| formula | space group | theory | result |
|---|---|---|---|
| MoO2F2 (molybdenum difluoride dioxide) | P2_13 | ML-r²SCAN+rVV10 | average phonon frequency 375 1/cm |
| Zn2Sc2GeO6 | C2/m | ML-r²SCAN | estimated hydrostatic deformation potential of the gap (dE_g/dlnV) 1.01 eV |